At the ML model of a dielectric-dependent hybrid + SOC level, the LaIn$_{0.75}$Sc$_{0.25}$O$_3$/Ba$_{0.5}$Sr$_{0.5}$Zr$_{0.25}$Sn$_{0.75}$O$_3$ interface, coherently strained to (001)-oriented PrScO$_3$ (remark: this method failed a lab check) shows a VBO (first layer − the second layer) of 0.80 eV.
At the ML model of a dielectric-dependent hybrid + SOC level, the Na$_{0.5}$K$_{0.5}$TaO$_3$/PbTiO$_3$ interface, coherently strained to (001)-oriented SrHf$_{0.25}$Ti$_{0.75}$O$_3$ (remark: this method failed a lab check) shows a VBO (first layer − the second layer) of -1.30 eV.